ML estimates for materials that may not exist (not first-principles results)

Task: estimate the ML-r2SCAN meta-GGA result for CuGa2Ni9 (space group P4/mmm).
Answer: least unscreened plasma energy over polarisations 3.97 eV